Surrogate-model predictions

* α-quartz SiO2, nearest-neighbour configuration of substitutional Na on the Si site and the Sn_Si substitutional defect: surrogate HSE06 binding energy (positive if they attract) (Fermi level at the valence band's top) 0.62 eV
* HfO2, -5 state of Lu(Hf) diffusing via V(Hf), polar orthorhombic: ML-predicted r2SCAN long-range migration barrier 2.75 eV
* monoclinic ZrO2, Si occupying one Zr site immediately neighbouring an interstitial Cr atom: surrogate HSE06 binding energy, neutral complex from neutral partners 1.15 eV
* theta-Al2O3 [C2/m], complex of Li on the Al site and Na at an Al site: surrogate HSE06 charge-conserving binding energy for Li_Al(-1) + Na_Al(-2) → Li_Al–Na_Al(-3) -0.3 eV
* 4H-SiC, complex of Si in place of one C atom and Zn at a C site: ML-predicted HSE06 binding energy (positive if they attract) (Si_C(0) + Zn_C(-2) → Si_C–Zn_C(-2)) -0.13 eV